Values estimated by a neural network for real and hypothetical materials:

With ML-r2SCAN+rVV10 with HSE06 band edges, we obtain for Ag₂SiO₃(011) on ZnF₂(100) a VBO (film − the substrate) of 2.96 eV. With ML-r²SCAN, we obtain for triclinic CaPt₃P₂F₂ (space group P-1) an E_form of -1.72 eV/atom. With ML-r²SCAN, we obtain for triclinic KDyTlClF₄ (space group P-1) a me* of 0.82 m₀. Calculations on P42/nmc ZrO2(100) on Cmme Pb2OClF(010), fit 2 with ML-r2SCAN+rVV10 (remark: this method failed a lab check) yield a W_sep of 0.53 J/m^2. With ML-r²SCAN, we obtain for PuOSe (space group P4/nmm) an incompressibility of 104 GPa. Calculations on the (112) surface of Sn (space group P-4m2) with ML-r2SCAN+rVV10 yield a work function φ of 4.35 eV. With ML-r2SCAN with HSE06 band edges, we obtain for the MoNi₄/GaN(0001) interface (remark: this method failed a lab check) an electron injection barrier of 1.17 eV. With ML-HSE06, we obtain for hexagonal SrTa₃O₆ (space group P6₃/mcm) an estimated energy band gap of 0.00 eV. With ML-r²SCAN, we obtain for monoclinic TlLiBe₂F₆ (space group C2/c) an effective mass of holes of 5.0 m₀. Calculations on rhombohedral Cs₃CuS₂ (space group R-3c) with ML-HSE06 yield an estimated energy band gap of 2.99 eV. With ML-r2SCAN+U and HSE06, we obtain for Ba3LaMnCrO8 (space group Amm2) an εs of 20.1. With ML-r2SCAN+rVV10, we obtain for Fe₀.₃₃Ge₀.₃₂Ga₀.₂₇Te₀.₀₈ glass (remark: a learned potential made the glass) a formation energy of 0.16 eV/atom. With ML-r²SCAN, we obtain for trigonal Ta₃Co₈TcRu₄ (space group P3m1) an E_form of -0.07 eV/atom. Calculations on a neutral missing O atom (v_O) in monoclinic Ca₅Pb₃O₁₁ (space group C2/m) (oxygen chemical potential at its upper limit) with ML-HSE06 yield a defect formation energy of 2.12 eV. With ML-r²SCAN, we obtain for orthorhombic CaCd₂Se₃ (space group Imm2) a clamped-ion permittivity ε∞ computed with the r2SCAN functional of 5.13. Calculations on monoclinic CuMgO₂ (space group C2) with ML-r2SCAN+U yield an estimated energy band gap of 1.30 eV. With ML-r2SCAN+rVV10, we obtain for bilayer Mg2Al2Se5 (remark: this method failed a lab check) a work of separation W_sep of 0.239 J/m^2. With ML-r²SCAN, we obtain for paired Ga-on-Th and Th-on-Ga antisites in cubic GdTh₂AlGa₂ (space group F-43m) (charge: 0) an energy cost of swapping two nearby atoms of 2.50 eV. With ML-r²SCAN, we obtain for amorphous Fe59Y27B14 (remark: a learned potential made the glass; the modulus is about 15% above a fully relaxed glass's) a Young's modulus of elasticity of 81 GPa. Calculations on germanium scandium oxynitride glass (Sc/(Ge+Sc) = 0.15, N/(N+O) = 0.3) with ML-r²SCAN (remark: a learned potential made the glass) yield a formation energy of -1.77 eV/atom. Calculations on a (0001)-oriented rhombohedral BaGe₇P₁₂ surface (space group R-3) with ML-r2SCAN+rVV10 yield an E_surf of 0.63 J/m^2. Calculations on Ca4Be3HgTe8 (space group P1) with ML-r2SCAN, quasi-harmonic to first order yield an average linear CTE at 300 K (r2SCAN) of 11.6 ppm/°C. Calculations on the crystalline Nb₃Ru/amorphous Al₂O₃ interface, with 7 O/nm² at the interface with ML-r²SCAN (remark: a learned potential made the glass; this method failed a lab check) yield a gate electrode EWF of 4.46 eV. Calculations on hexagonal Cs₆K₃AlSb₄ (space group P6₃/mmc) with ML-r2SCAN+rVV10 yield an effective mass of holes of 1.83 m₀. Calculations on Ta6W (space group Cmmm) with ML-PBEsol + spin-orbit coupling yield a ρ(300 K) of 15.7 μΩ·cm. Calculations on a Cu₃Au(111) contact to single-layer BiOBr with ML-r2SCAN+rVV10 yield an unrelaxed W_sep of 0.41 J/m^2. Calculations on orthorhombic C₁₀H₁₀CoN₄O₄ (space group Pmma) with ML-r2SCAN+rVV10 yield an effective mass of holes of 12.9 m₀. With ML-r²SCAN, we obtain for the NbCr₂/InAs(100) interface an interfacial energy γ of 0.55 J/m^2. Calculations on monolayer arsenene on Au(111) with ML-r2SCAN+rVV10 yield an unrelaxed W_sep of 0.85 J/m^2. Calculations on a (10-1)-oriented monoclinic Y₂CO₅ surface (space group C2/c) with ML-RPBE yield a RPBE adsorption energy of H of 1.66 eV. Calculations on paired Zn-on-Rb and Rb-on-Zn antisites in orthorhombic KRbZnSnSe₂S₂ (space group Pmc2₁) (charge: 0) with ML-r²SCAN yield an energy cost of swapping two nearby atoms of 2.48 eV. Calculations on amorphous Si64Hf36 oxynitride with 27% N with ML-r²SCAN (remark: a learned potential made the glass) yield a DC dielectric constant of 9.5.